ML-r2SCAN meta-GGA gives Sc₃CdIn₁₁SnN₁₆ in Pmm2, no. 25 a m_h* (DOS) of 2.4 m0.
ML-r2SCAN+U gives NaSn2AuF8 in P-1 a m_h* (DOS) of 7 m0.
ML-r2SCAN meta-GGA predicts that dysprosium orthogallate in P6₃cm, no. 185 has a m_h* (DOS) of 8 m0.
ML-r2SCAN meta-GGA gives Rb₂NaAlBr₆ in P4/nmm, no. 129 a m_h* (DOS) of 5 m0.
ML-r2SCAN meta-GGA gives TiTaSbO₆ in C2, no. 5 a m_h* (DOS) of 2.1 m0.
ML-r2SCAN+rVV10 gives UAsCl₁₀ in P-1, no. 2 a m_h* (DOS) of 21 m0.
ML-r2SCAN+rVV10 predicts that C₈H₁₆Co₂NiS₂ in P-1, no. 2 has a m_h* (DOS) of 10 m0.
ML-r2SCAN+U predicts that La₂MgO₄ in Cmce, no. 64 has a m_h* (DOS) of 5 m0.
ML-r2SCAN+U gives Zn₃P₆O₂₀ in C222₁, no. 20 a m_h* (DOS) of 9 m0.
ML-r2SCAN+rVV10 predicts that MoH₅ClP₆ in P2₁/c, no. 14 has a m_h* (DOS) of 5 m0.
ML-r2SCAN+rVV10 gives C₂₄H₃₀N₆O₆Mn₂ in P-1, no. 2 a m_h* (DOS) of 14 m0.
ML-r2SCAN meta-GGA predicts that double perovskite Sr₂MgUO₆ has a m_h* (DOS) of 7 m0.
ML-r2SCAN+rVV10 predicts that Rb3Ac2NpS6 in C2/m has a m_h* (DOS) of 9 m0.
ML-r2SCAN+rVV10 gives O₁₀H₆F₄I₂N₂S in P-1, no. 2 a m_h* (DOS) of 11 m0.
ML-r2SCAN+rVV10 predicts that BeZnSi₂As₄ in I-4, no. 82 has a m_h* (DOS) of 0.9 m0.
ML-r2SCAN+U gives IrNbF₆ in Fm-3m, no. 225 a m_h* (DOS) of 16 m0.